Estimates, from a fitted model

For each compound: ML-estimated volume per atom [Å³]; ML-estimated formation enthalpy [eV per atom]
V5URbO11F = 12.21, -2.81
Mn2Th4P5 = 21.0, -1.37
U2H6C2S13 = 20.5, -0.50
Co2NpGe2 = 15.97, -0.47
HoPu2Hf2O4 = 15.64, -2.82
URbSClO5 = 19.17, -2.37
U4KO5F = 15.52, -3.13
PuRuB2 = 12.33, -0.59
KGePaO5 = 15.52, -2.86
ThB4F = 10.56, -1.21
AmBr3 = 29.6, -2.00
ClH18NaO16UZn4 = 10.03, -1.44
PaY3Te3O4 = 20.5, -2.91
U2Cs2Te2O13 = 18.01, -2.29
ThNiMg = 21.8, -0.31
LiFe5.52U0.48Ge5 = 13.83, -0.22